Estimated by a model fitted to DFT

ML-estimated HSE06 run on α-Al2O3 (R-3c), Ca_Al-O_Al pair finished: reaction energy gain for Ca_Al(-1) + O_Al(-4) → Ca_Al–O_Al(-5) = -0.41 eV
estimated HSE06 run on 4H-SiC, complex of the N interstitial and the Pt_Si substitutional defect at nearest-neighbour separation (remark: shallow levels aren't counted) finished: -1/-2 transition level relative to the CBM (downward) = 0.62 eV
ML-HSE06 run on monoclinic HfO2, Be_Hf-Sc_Hf pair (remark: shallow levels aren't counted) finished: -1/-3 level, VBM-referenced = 1.81 eV
ML-HSE06 run on α-quartz SiO2, Sc_Si substitutional defect directly beside Ca occupying one Si site finished: binding energy (positive if they attract) (Fermi level at mid-gap) = -1 eV